Values estimated by a neural network:

When Nb3Fe on amorphous HfO2 is calculated with ML-DFT-r2SCAN (remark: a learned potential made the glass), the unrelaxed work of separation is 3.07 J/m². When Ga2I8Sr (No. 148) is calculated with ML-r2SCAN+rVV10, the hole mass is 3.4 m_e. We ran ML-r2SCAN with HSE06's shift on amorphous Si55Ge33Ba12 oxide (remark: a learned potential made the glass; this method failed a lab check) and found that its estimated Tauc gap is 5.49 eV. We ran ML-r2SCAN+rVV10 with HSE06 band edges on Li on Cd's site in K14Rb6Na2Cd3Te3P18 (P3m1) (in the growth that favours it most) (remark: further charges may be stable) and found that its formation energy with Fermi level in mid gap is 0.25 eV. When TiN on top of Si(110) is calculated with ML-r2SCAN with HSE06 band edges (remark: this method failed a lab check), the electron barrier is 0.47 eV. When TbZrGe (P21) is calculated with ML-DFT-PBEsol, the resistivity at 300 K is 112 μΩ cm. When silicon-carbon-oxygen-hydrogen glass (49 at.% Si, 38 at.% C, 7 at.% O and 6 at.% H, mass density 2.462 g cm⁻³) is calculated with ML-r2SCAN+rVV10 (remark: a learned potential made the glass), the Young's modulus is 186 GPa. We ran an ML model of the study of adsorption in HSE06 (starting from r2SCAN+rVV10's structures) on Ga2GeS(1 1 0) (No. 122) and found that its adsorption energy of H by HSE06 is 0.16 eV. When Be9Nb6Rh14Ta6Zn3 (No. 25) is calculated with ML-DFT-r2SCAN, the resistivity at 300 K is 30.4 μΩ cm. We ran ML-DFT-r2SCAN on the (120) surface of LiSi2BN4 (I-4) and found that its ionization potential is 5.04 eV. We ran ML-DD-RSH-CAM with spin-orbit coupling on Zn6CdHg4Se5S6 (Cmc21) and found that its estimated band gap is 1.87 eV. We ran ML-DFT-r2SCAN on the (11-2) surface of Na2S2O7 (P-1) and found that its ionization potential is 7.83 eV.